Formula & Symmetry & Case & Method & Remark & Result \\
\hline
InGaAs2 covered by a-Sc0.7Mg0.3O1.35 & - & - & ML-r2SCAN with hybrid band edges & a learned potential made the glass; this method failed a lab check & electron tunneling barrier 2.82 eV \\
GdAl2 & Cmcm & - & ML-r²SCAN & - & heat of formation -0.48 eV per atom \\
a-Al2O3–crystalline ScNiN2 interface & - & - & ML-r²SCAN & a learned potential made the glass & unrelaxed work of separation 1.85 J/m² \\
BeCu/germanium (100) Schottky junction & - & - & ML-r2SCAN with HSE06 band edges & this method failed a lab check & Schottky barrier Φn 0.59 eV \\
amorphous As49Ge29Sb13Se9 & - & - & ML-r2SCAN+rVV10 & a learned potential made the glass & Young's modulus 40.4 GPa \\
Ba3Lu2O6 & I4/mmm & Ba and Lu on each other's sites, charge: 0 & ML-r²SCAN & - & antisite pair formation energy (nearby sites) 2.31 eV \\
gallium (Ga) & I4/mmm & dilute Ti solute & ML-r²SCAN & - & E_sol relative to the pure solute element -0.96 eV \\
CuRhSe2S2 (010) & P21/c & - & ML-r²SCAN & - & surface energy γ 0.52 J/m² \\
potassium strontium carbonate fluoride (KSr(CO3)F) & P-6m2 & - & ML-r²SCAN & - & ion-clamped dielectric constant 2.31 \\
yttrium tantalate (YTaO4) & P2/c & interstitial Y & ML-HSE & further charges may be stable & acceptor level (0/−) above Ev 5.11 eV \\
film of gallium(II) sulfide (0001) on rhombohedral lanthanum aluminate (01-12) & - & - & ML-r2SCAN+rVV10 with HSE06 band edges & - & VBM of GaS relative to LaAlO3 -0.31 eV \\
I41/amd Mo2N(100) on F-43m InP(110) & - & - & ML-r2SCAN+rVV10 & this method failed a lab check & work per unit area to separate the interface into two free surfaces 1.92 J/m² \\
walstromite (BaCa2Si3O9) & - & Rb substitutional on Ba & ML-DD-RSH-CAM & further charges may be stable & acceptor level (0/−) above Ev 2.55 eV \\
arsenic (As) & P3121 & (10-10) surface & ML-r2SCAN+rVV10 & - & surface energy γ 0.31 J/m² \\
Ca0.5Pb0.5HfO3/Ca0.5Pb0.5ZrO3 on BaTiO3(001) & - & - & an ML model of a dielectric-dependent hybrid + SOC & this method failed a lab check & CBM of Ca0.5Pb0.5ZrO3 relative to Ca0.5Pb0.5HfO3 -0.01 eV \\
HoAlSi4 & P6/mmm & - & ML-r²SCAN & - & intrinsic resistivity at 300 K 15.7 μΩ cm \\